Estimates for ideal, clean interfaces

I4/mmm WSi2(001) on Im-3m Cr(110) by surrogate r²SCAN+rVV10 → work of interfacial separation 3.82 J/m²
Pnma Ir2Si(010) on P4/mmm TlAlF4(001) by surrogate r²SCAN+rVV10 (remark: this method failed a lab check: work of separation) → work of interfacial separation 0.44 J/m²
Zn(0001) on ZrO2(111) (baddeleyite structure) by surrogate r²SCAN+rVV10 (remark: this method failed a lab check: a work of adhesion's change between two substrates) → work of separation (WoS) 0.75 J/m²
Cu(111) on an AlF3(01-12) substrate by surrogate r²SCAN+rVV10 (remark: this method failed a lab check: work of separation) → work of interfacial separation 0.36 J/m²
Ta(110) on a Ru5Si3(110) substrate by surrogate r²SCAN+rVV10 → work of interfacial separation 5.13 J/m²
Im-3m Nb(110) on Fm-3m LaS(100) by surrogate r²SCAN+rVV10 → work of interfacial separation 1.86 J/m²
Fd-3m NdPt2(110) on Pm-3m CuAu3(110) by surrogate r²SCAN+rVV10 → work of interfacial separation 3.24 J/m²
SiC(111)B [F-43m] on a TiS2(0001) substrate by surrogate r²SCAN+rVV10 → work of interfacial separation 1.05 J/m²
interface between CuZn(110) and W-ended W2B(001) by surrogate r²SCAN+rVV10 (remark: this method has passed no lab check, and failed one on pairs that react) → work of separation (WoS) 3.99 J/m²
MoSi2(110) on a LaCuOS(102) substrate by surrogate r²SCAN+rVV10 (remark: this method failed a lab check: work of separation) → work of interfacial separation 1.36 J/m²
Hf(0001) on a TiRu(100) substrate by surrogate r²SCAN+rVV10 → work of interfacial separation 5.36 J/m²
BeSiN2(100) on a Rb2HgO2(110) substrate by surrogate r²SCAN+rVV10 → work of interfacial separation 1.43 J/m²